Surrogate-model predictions

When N migration by the vacancy mechanism in SiC (P63mc) (4H, on Si's site, paired with a vacancy of Si, charge -1) is calculated with surrogate DFT-r2SCAN, the migration barrier is 5.15 eV.

We ran ML-DFT-HSE06 on a nearest-neighbor O_i–S_Se pair in 2H-tungsten diselenide (No. 194) and found that its pairing energy for S_Se^{0} + O_i^{0} -> (S_Se–O_i)^{0} (energy cost of separating the pair) is 0.28 eV.

When Y on Zr's site next to interstitial Ni in monoclinic ZrO2 (P21/c) is calculated with ML-DFT-HSE06 (remark: shallow levels aren't counted), the transition level ε(1+/0) measured from the VBM is 2.39 eV.

We ran surrogate DFT-HSE06 on Be on In's site next to Be on In's site in bixbyite In2O3 (Ia-3) (remark: shallow levels aren't counted) and found that its transition level ε(1-/2-) measured from the VBM is 1.81 eV.

When a nearest-neighbor Cl_i–V_O pair in A-type lanthanum oxide is calculated with ML-DFT-HSE06 (remark: shallow levels aren't counted), the transition level ε(1+/0) measured from the VBM is 4.37 eV.

We ran ML-estimated DFT-HSE06 on a nearest-neighbor Sn_Si–C_Si pair in β-silicon nitride (No. 176) and found that its pairing energy for C_Si^{0} + Sn_Si^{0} -> (C_Si–Sn_Si)^{0} (energy cost of separating the pair) is 0.45 eV.

We ran ML-predicted DFT-r2SCAN on cobalt diffusing interstitially in lithium tantalate (LiTaO3) (No. 161) (rhombohedral, doubly positive) and found that its migration barrier is 1.8 eV.

We ran ML-DFT-HSE06 on Ag migration by the interstitial mechanism in C (Fd-3m) (diamond-cubic, charge +1) and found that its migration barrier is 3.97 eV.

When a nearest-neighbor Nb_Ca–In_Ca pair in calcium fluoride (CaF2) (No. 225) is calculated with ML-predicted DFT-HSE06, the pairing energy for neutral pair from neutral constituents (energy cost of separating the pair) is 0.8 eV.

We ran ML-estimated DFT-HSE06 on a nearest-neighbor In_Si–Fe_Si pair in hafnium silicate (HfSiO4) (No. 141) and found that its pairing energy for Fermi level at the conduction band minimum (energy cost of separating the pair) is -0.7 eV.

When a nearest-neighbor N_i–P_Si pair in quartz (silica) (No. 154) is calculated with ML-DFT-HSE06 (remark: shallow levels aren't counted), the transition level ε(0/2-) measured from the VBM is 6.94 eV.

When Cu on Sn's site next to Ta on Sn's site in rutile SnO2 (P42/mnm) is calculated with ML-DFT-HSE06, the pairing energy for Cu_Sn^{1-} + Ta_Sn^{1+} -> (Cu_Sn–Ta_Sn)^{0} (energy cost of separating the pair) is 0.97 eV.